{"compound": "a-Ga₇Ge₂₄As₁₈Se₃₅S₁₆ (at.%)", "method": "ML-HSE06", "remark": "a learned potential made the glass", "estimated bandgap energy with band tails omitted [eV]": 2.1}
{"compound": "a-Ge₂₈Si₁₃As₁₉Te₄₀ (at.%)", "method": "ML-r2SCAN+D3", "remark": "a learned potential made the glass", "estimated bandgap energy with band tails omitted [eV]": 1.1}
{"compound": "amorphous As59Sr32Ti9 oxide", "method": "ML-HSE06", "remark": "a learned potential made the glass", "estimated electronic gap counting tail states [eV]": 4.5}
{"compound": "a-SiO₂–Sc₂O₃ (94.2 mol% SiO₂, 5.8 mol% Sc₂O₃)", "method": "ML-HSE06", "remark": "a learned potential made the glass", "estimated electronic gap counting tail states [eV]": 6.1}